Estimates from a network trained on simulations for known or invented materials.

Sr2PtInO6 (space group No. 225) / ML-DFT (r2SCAN) / plasmonic quality −ε1/ε2 at 633 nm 0.04
Ag8In2Al (space group No. 12) / ML-DFT (r2SCAN) / plasmonic quality −ε1/ε2 at 633 nm 1.19
CaPt (space group P63/mmc) / ML-r2SCAN+rVV10 / plasmonic quality −ε1/ε2 at 633 nm 0.08
IrIn2 (space group No. 12) / ML-DFT (r2SCAN) / plasmonic quality −ε1/ε2 at 633 nm 0.01
UMnAl4 (space group No. 189) / ML-DFT (r2SCAN) / plasmonic quality −ε1/ε2 at 633 nm 0.07
Sr2Pd2Bi (space group Immm) / ML-DFT (r2SCAN) / plasmonic quality −ε1/ε2 at 633 nm 0.03
SrSc2In6 (space group No. 123) / ML-DFT (r2SCAN) / plasmonic quality −ε1/ε2 at 633 nm 0.33
ScTaIn4Ga2 (space group No. 123) / ML-DFT (r2SCAN) / plasmonic quality −ε1/ε2 at 633 nm 0.06
Ta4In3Pd (space group No. 123) / ML-DFT (r2SCAN) / plasmonic quality −ε1/ε2 at 633 nm 0.07
La3CrO (space group No. 221) / ML-r2SCAN+rVV10 / plasmonic quality −ε1/ε2 at 633 nm 0.37
KSr3U4O12 (space group No. 187) / ML-DFT (r2SCAN) / plasmonic quality −ε1/ε2 at 633 nm 0.00
CsAc4Ca (space group No. 123) / ML-DFT (r2SCAN) / plasmonic quality −ε1/ε2 at 633 nm 0.45
Ba2Sr3La4Pt3 (space group No. 12) / ML-r2SCAN+rVV10 / plasmonic quality −ε1/ε2 at 633 nm 0.59
Pr3Ga2Sb4 (space group No. 44) / ML-DFT (r2SCAN) / plasmonic quality −ε1/ε2 at 633 nm 0.00
CaYNi8O2 (space group No. 191) / ML-DFT (r2SCAN) / plasmonic quality −ε1/ε2 at 633 nm 0.17
Li3Al3In9GaBi4 (space group No. 164) / ML-r2SCAN+rVV10 / plasmonic quality −ε1/ε2 at 633 nm 0.76